Properties predicted by machine learning for materials that may not exist (not calculations).

Crystal; Space group; Method; Cohesive energy E_c including the spin-orbit interaction [eV atom⁻¹]
monoclinic EuOLiI; C2/m; ML-DFT (r2SCAN); 4.11
V5Cr4Rh; P21/m; ML-DFT (r2SCAN); 4.34
cubic PdRhMgGe; F-43m; ML-DFT (r2SCAN); 4.29
Ti2MnNb6Al6P; Imm2; ML-DFT (r2SCAN); 5.24
Sr6InZn5; C2/m; ML-r2SCAN+rVV10; 2.09
trigonal Cr2Ni2Se5; P3m1; ML-r2SCAN+rVV10; 3.89
orthorhombic PdY2NSi4; Amm2; ML-DFT (r2SCAN); 5.37
monoclinic MnAs2S4; C2/m; ML-r2SCAN+rVV10; 3.51
hexagonal Pb3La5; P63/mcm; ML-DFT (r2SCAN); 3.89
rhombohedral NiCoTaHfSi2; R3m; ML-DFT (r2SCAN); 6.04
monoclinic Pd2Re2Fr4S2Br21N; C2/c; ML-r2SCAN+rVV10; 2.90
Sr6In6RuO3; C2/c; ML-DFT (r2SCAN); 3.71